About these data: all values are estimated by a machine-learned model of the named method and are neither calculated nor measured. Some random noise has been added.

Going by estimated r²SCAN, the separation energy per unit area (after relaxation, impurity kept on the side that minimizes the energy) for the ruthenium(0001)/quartz-structured germanium dioxide (0001) interface with 13.1 atoms/nm² of chlorine (remark: not checked against measurements) should be 0.10 J/m².
With the estimated r²SCAN functional, the work of adhesion (energy per area to part the interface into relaxed surfaces, leaving the impurity where the energy is lower) for K-terminated potassium magnesium fluoride (001) covered first with 2.1 nitrogen atoms per square nanometre and then with vanadium(110) (remark: not checked against measurements) works out to about 0.2 J/m².
In the estimated r²SCAN description of an interstitial scandium atom at the Zr5Ge3/silicon(100) interface (remark: an idealized interface), the dopant segregation energy is -3.4 eV.
Method: estimated HSE; property: binding energy (energy released when two neutral defects form a neutral pair); structure: a defect pair in ML molybdenum diselenide with an extra palladium atom on the monolayer next to substitutional chlorine on the Se site; value: 1.10 eV.
